Crystal	Space group	Method	Reflectance (650 nm) [%]
TiMoIr₂	P4/mmm, no. 123	ML-r2SCAN	58.0